ML estimates for known or invented materials

Ti$_2$Al$_2$PbO$_8$ (P-3), interstitial Pb (Pb$_\text{i}$) diffusion, ion charge: -1, path: the easiest by ML-r2SCAN on a learned potential's paths → migration barrier E$_m$ 0.6 eV
SnZrSb (Fddd), Sn vacancy (V$_\text{Sn}$) diffusion, path: the easiest by ML-r2SCAN on a learned potential's paths → migration barrier E$_m$ 0.7 eV
CaScO$_4$B (Pnma), Ca vacancy (V$_\text{Ca}$) diffusion, ion charge: 2, path: the easiest by ML-HSE06 on a learned potential's paths → migration barrier E$_m$ 1.5 eV
CdAu2SnS4 (P2/c), Au migration by the vacancy mechanism, charge: 2, path: the easiest by ML-HSE06 on a learned potential's paths → migration barrier E$_m$ 1.0 eV
InCu$_6$Ge (P-6m2), In vacancy (V$_\text{In}$) diffusion, path: the easiest by ML-r2SCAN on a learned potential's paths → migration barrier E$_m$ 0.9 eV
NiSc$_2$As$_2$Se$_2$O$_5$ (P4$_2$/mbc), Ni vacancy (V$_\text{Ni}$) diffusion, ion charge: 2, path: the easiest by ML-r2SCAN+U on a learned potential's paths → migration barrier E$_m$ 1.2 eV
C$_6$H$_{11}$N$_2$O$_4$P (C222$_1$), N vacancy (V$_\text{N}$) diffusion, ion charge: 2, path: the easiest by ML-r2SCAN on a learned potential's paths → migration barrier E$_m$ 1.3 eV
Mn3Sc2Te3O18 (R32), Mn migration by the vacancy mechanism, charge: 3, path: the easiest by ML-r2SCAN on a learned potential's paths → migration barrier E$_m$ 2.9 eV
MoAlY$_2$N$_4$ (Pnma), interstitial Y (Y$_\text{i}$) diffusion, ion charge: 3, path: the easiest by ML-r2SCAN on a learned potential's paths → migration barrier E$_m$ 1.3 eV
BaTiGe3O9 (P-1), Ba migration by the vacancy mechanism, charge: 2, path: the easiest by ML-r2SCAN on a learned potential's paths → migration barrier E$_m$ 1.8 eV
Ti$_7$Ni$_2$O$_{16}$ (R-3), Ni vacancy (V$_\text{Ni}$) diffusion, ion charge: 2, path: the easiest by ML-r2SCAN on a learned potential's paths → migration barrier E$_m$ 1.8 eV
indium monoarsenide (InAs) (F-43m), interstitial In (In$_\text{i}$) diffusion, ion charge: 3, path: the easiest by ML-r2SCAN on a learned potential's paths → migration barrier E$_m$ 0.8 eV
scandium(III) oxide (Sc$_2$O$_3$) (P-42$_1$c), Sc vacancy (V$_\text{Sc}$) diffusion, ion charge: 3, path: the easiest by ML-HSE06 on a learned potential's paths → migration barrier E$_m$ 1.7 eV
Ba3Sr2MgFe8O16 (P-1), Mg migration by the vacancy mechanism, charge: 2, path: the easiest by ML-r2SCAN on a learned potential's paths → migration barrier E$_m$ 2.4 eV
ScPdBC (P4/nmm), Sc migration by the vacancy mechanism, path: the easiest by ML-r2SCAN on a learned potential's paths → migration barrier E$_m$ 2.2 eV
ZnNiSe$_2$ (P-4m2), interstitial Se (Se$_\text{i}$) diffusion, path: the easiest by ML-HSE06 on a learned potential's paths → migration barrier E$_m$ 0.4 eV
ZnIn$_{12}$Ti$_3$ (P4/mmm), In vacancy (V$_\text{In}$) diffusion, path: the easiest by ML-r2SCAN on a learned potential's paths → migration barrier E$_m$ 0.4 eV
CaNi$_2$FeAs$_3$O$_{12}$ (Imma), Ca vacancy (V$_\text{Ca}$) diffusion, ion charge: 2, path: the easiest by ML-HSE06 on a learned potential's paths → migration barrier E$_m$ 1.0 eV
AlSiSe$_3$ (P-31m), Se vacancy (V$_\text{Se}$) diffusion, ion charge: -2, path: the easiest by ML-HSE06 on a learned potential's paths → migration barrier E$_m$ 1.5 eV
Sc$_2$SeS$_2$ (Immm), Sc vacancy (V$_\text{Sc}$) diffusion, ion charge: 3, path: the easiest by ML-r2SCAN+rVV10 on a learned potential's paths → migration barrier E$_m$ 1.4 eV
AgScO2 (R-3m), Ag migration by the vacancy mechanism, charge: 1, path: the easiest by ML-r2SCAN on a learned potential's paths → migration barrier E$_m$ 0.6 eV
GaAuTe$_2$ (P1), Ga vacancy (V$_\text{Ga}$) diffusion, ion charge: -2, path: the easiest by ML-r2SCAN+rVV10 on a learned potential's paths → migration barrier E$_m$ 1.1 eV
ZnTh$_8$Ba$_7$O$_{24}$ (P2$_1$/c), O vacancy (V$_\text{O}$) diffusion, ion charge: -2, path: the easiest by ML-r2SCAN on a learned potential's paths → migration barrier E$_m$ 0.7 eV
CdCo$_2$SiS$_4$ (I-42m), interstitial Co (Co$_\text{i}$) diffusion, ion charge: 1, path: the easiest by ML-r2SCAN+rVV10 on a learned potential's paths → migration barrier E$_m$ 0.7 eV